Learned estimates of DFT results for real and hypothetical materials (not simulated directly).

Calculations on Mn$_2$V in P6$_4$22 with ML-r2SCAN yield a magnetization M of 0.26 μ_B/atom.
With ML-r2SCAN, we obtain for La4ZnGa3 in Imm2 a magnetization M of 0.07 μ_B/atom.
Calculations on ordered Zr$_{0.2}$Ti$_{0.8}$C in R-3m with ML-r2SCAN yield a magnetization M of 0.00 μ_B/atom.
With ML-r²SCAN+U, we obtain for CH2O2F2 in C2/c a magnetization M of 0.00 μ_B/atom.
Calculations on RhBO$_3$ in R3m with ML-r²SCAN+rVV10 yield a magnetization M of 0.00 μ_B/atom.
Calculations on ordered Ba$_{0.75}$Ca$_{0.25}$P$_6$ in Pmmm with ML-r2SCAN yield a magnetization M of 0.00 μ_B/atom.
Calculations on Au$_6$V$_2$NaK$_6$ in Immm with ML-r2SCAN yield a magnetization M of 0.00 μ_B/atom.
Calculations on NiSbSe$_5$ in P2$_1$/m with ML-HSE06+D3 yield a magnetization M of 0.00 μ_B/atom.